Machine-learning estimates, not calculations

S occupying one O site and La substituting for Zr side by side in monoclinic ZrO2 was studied in ML-HSE06 (remark: shallow levels aren't counted), where its transition level below conduction band (+5/+3) equals 4.05 eV. The Li_Si-Y_Si complex in α-quartz SiO2 was studied in ML-HSE06 (remark: shallow levels aren't counted), where its -3/-4 thermodynamic level below the CBM equals 2.36 eV. Within ML-predicted HSE06, a Fe_B substitution next to an extra, interstitial Fe atom in bulk hexagonal BN (remark: shallow levels aren't counted) is found to have a charge transition level (+2/+1) below the conduction band minimum of 5.4 eV. P on S's site next to interstitial O in 2H-MoS2 (space group P63/mmc) was studied in estimated HSE06 (remark: shallow levels aren't counted), where its 0/-1 thermodynamic level below the CBM equals 1.25 eV.